Output of a DFT surrogate for real and hypothetical materials.

* amorphous Si50Al29Y16Ti5 oxynitride with 5% N: an ML model of a learned potential mass density 2.96 g/cc
* non-crystalline Ga–Ge–Te–Se (12 at.% Ga, 19 at.% Ge, 32 at.% Te and 37 at.% Se): an ML model of a learned potential mass density 4.84 g/cc